Task: estimate the ML-DFT-r2SCAN result for trigonal Li2NiTeO6 (P-31c).
Answer: bulk modulus K 100 GPa

Task: estimate the ML-DFT-r2SCAN result for YNi4Ga (Cmmm).
Answer: bulk modulus K 155 GPa